According to ML-HSE06 + SOC, the Al0.125Ga0.875As0.1875Sb0.8125/Al0.375Ga0.625As0.1875Sb0.8125 heterojunction on InAs(001) (remark: this method failed a lab check) has a hole barrier from the first layer into the second of 0.13 eV.
At the ML-HSE06 + SOC level, In0.5Al0.5P/GaAs0.25P0.75 on GaAs(001) (remark: this method failed a lab check) shows a hole barrier from the first layer into the second of -0.56 eV.
At the ML-HSE06 + SOC level, the AlAs1−xPx (x = 0.75)/GaAs1−xPx (x = 0.6875) heterojunction on AlAs0.25P0.75(001) (remark: this method failed a lab check) shows a hole barrier from the first layer into the second of -0.64 eV.
According to ML-HSE06 + SOC, the HgxCd1−xTe (x = 0.5625)/CdxMg1−xTe (x = 0.375) heterojunction on MgSe0.3125Te0.6875(001) (remark: this method failed a lab check) has a hole barrier from the first layer into the second of 0.74 eV.
At the ML-HSE06 + SOC level, In0.875Ga0.125As/In0.4375Al0.5625As on In0.375Al0.625As(001) (remark: this method failed a lab check) shows a hole barrier from the first layer into the second of 0.45 eV.
According to ML-HSE06 + SOC, the InxGa1−xAs (x = 0.3125)/GaAs1−xSbx (x = 0.1875) heterojunction on InP(110) (remark: this method failed a lab check) has a hole barrier from the first layer into the second of -0.20 eV.
According to ML-HSE06 + SOC, the Cd0.375Mg0.625S0.9375Te0.0625/GaAs1−xPx (x = 0.125) heterojunction on GaAs(110) (remark: this method failed a lab check) has a hole barrier from the first layer into the second of -1.49 eV.
According to ML-HSE06 + SOC, the AlxGa1−xP (x = 0.25)/AlP heterojunction on GaAs(001) (remark: this method failed a lab check) has a hole barrier from the first layer into the second of 0.46 eV.
According to ML-HSE06 + SOC, InAs0.9375Sb0.0625/Al0.9375Ga0.0625Sb on AlSb(001) (remark: this method failed a lab check) has a hole barrier from the first layer into the second of -0.09 eV.
According to ML-HSE06 + SOC, the InAs1−xSbx (x = 0.0625)/In0.375Al0.625As0.5625Sb0.4375 heterojunction on GaSb(001) (remark: this method failed a lab check) has a hole barrier from the first layer into the second of -0.02 eV.
According to ML-HSE06 + SOC, the InxGa1−xAs (x = 0.5)/Al0.9375Ga0.0625As0.375Sb0.625 heterojunction on Si0.25Ge0.75(001) (remark: this method failed a lab check) has a hole barrier from the first layer into the second of -0.23 eV.
According to ML-HSE06 + SOC, InP0.625Sb0.375/In0.0625Al0.9375As on GaAs(001) (remark: this method failed a lab check) has a hole barrier from the first layer into the second of 1.15 eV.